Machine-learning estimates, not calculations

Calculations on a BaAl2O4 (0001) (P6322)/Er2O2Se (0001) (P-3m1) junction with ML-r2SCAN+rVV10 yield a work of separation per unit area of 1.49 J/m².
Calculations on a ScAlN2 (100) (Pmc21) [wurtzite (11-20)]/CaPdF6 (01-12) (R-3) junction with ML-r2SCAN+rVV10 yield a work of separation per unit area of 2.78 J/m².
Calculations on P4/mmm MnPd(001) on Pm-3m YPt3(100) with ML-r2SCAN+rVV10 yield a work of separation per unit area of 5.17 J/m².
Calculations on a NbAs (101) (I41md)/CuTe (001) (Pmmn) junction with ML-r2SCAN+rVV10 yield a work of separation per unit area of 0.97 J/m².
Calculations on I41/amd TaBO4(110) on I4/mmm Ba3In2O6(001) with ML-r2SCAN+rVV10 yield a work of separation per unit area of 1 J/m².
Calculations on a CoGa (110) (Pm-3m)/NbAu2 (10-11) (P6/mmm) junction with ML-r2SCAN+rVV10 yield a work of separation per unit area of 3.19 J/m².
Calculations on Pnma NaMgF3(010) on Pnma Ba3GeO(010) with ML-r2SCAN+rVV10 yield a work of separation per unit area of 0.85 J/m².
Calculations on a SiC (110) (F-43m)/Ba2MgWO6 (110) (Fm-3m) junction with ML-r2SCAN+rVV10 yield a work of separation per unit area of 1.62 J/m².
With ML-r2SCAN+rVV10, we obtain for a BaAg5 (10-10) (P6/mmm)/ScSi (001) (Cmcm) junction a work of separation per unit area of 1.79 J/m².
Calculations on a CuCrO2 (1-102) (R-3m)/NdOCl (001) (P4/nmm) junction with ML-r2SCAN+rVV10 yield a work of separation per unit area of 0.52 J/m².
With ML-r2SCAN+rVV10, we obtain for Fm-3m Au(111) on P63/mmc AuSn(0001) a work of separation per unit area of 1.87 J/m².
With ML-r2SCAN+rVV10, we obtain for a Ti3AlC2 (0001) (P63/mmc)/B6As (0001) (R-3m) junction (remark: this method failed a lab check: work of separation) a work of separation per unit area of 5.45 J/m².
With ML-r2SCAN+rVV10, we obtain for a VIr3 (100) (Pm-3m)/Ni2In3 (0001) (P-3m1) junction a work of separation per unit area of 3.45 J/m².
Calculations on a Nb2Se3 (10-1) (P21/m)/NbC (100) (Fm-3m) junction with ML-r2SCAN+rVV10 yield a work of separation per unit area of 0.86 J/m².
Calculations on a Ti5Al2C3 (0001) (R-3m)/Os (0001) (P63/mmc) junction with ML-r2SCAN+rVV10 yield a work of separation per unit area of 5.64 J/m².
Calculations on P6/mmm ScB2(0001) on Fm-3m PbS(111) with ML-r2SCAN+rVV10 (remark: this method failed a lab check: work of separation) yield a work of separation per unit area of 2.74 J/m².